Compound  Symmetry  System  Functional  Formation enthalpy [eV]
Nb5SnCuAg5Cs12Te20Se4  F222, orthorhombic  neutral vacancy on the Ag sublattice (V(Ag)), silver chemical potential at its upper limit  ML-r²SCAN+rVV10  1.17
Ti4Cd3CeO12  Im-3, cubic  neutral vacancy on the O sublattice (V(O)), oxygen chemical potential at its upper limit  ML-r2SCAN  5.08
MgZr18Sb6As4  Pc  neutral Mg vacancy, Mg-rich  ML-r2SCAN  1.08
BeCaSe2  R-3m, rhombohedral  neutral vacancy on the Se sublattice (V(Se)), selenium chemical potential at its upper limit  ML-r²SCAN+rVV10  4.31
SnNb3Ca3GeS8  R3m, rhombohedral  neutral vacancy on the Nb sublattice (V(Nb)), niobium chemical potential at its upper limit  ML-r2SCAN  3.27
Pu2K3O7  I4/mmm, tetragonal  neutral vacancy on the O sublattice (V(O)), oxygen chemical potential at its upper limit  ML-r2SCAN  2.20
NiCaAs2O7  P21/c, monoclinic  neutral vacancy on the As sublattice (V(As)), arsenic chemical potential at its upper limit  ML-r²SCAN+U  8.05
CuZnGe(PO4)3  R3c  neutral Zn vacancy, Zn-rich  ML-r2SCAN  6.66
Ag2BeGeTe4  P2/c  neutral Te vacancy, Te-rich  ML-r2SCAN  1.30
TmNaF4  C2/c, monoclinic  neutral vacancy on the F sublattice (V(F)), fluorine chemical potential at its upper limit  ML-r2SCAN  6.93
Y3NTe3  P21/c, monoclinic  neutral vacancy on the Y sublattice (V(Y)), yttrium chemical potential at its upper limit  ML-r2SCAN  6.73
PtSnGe2  Immm, orthorhombic  neutral vacancy on the Ge sublattice (V(Ge)), germanium chemical potential at its upper limit  ML-r2SCAN  0.95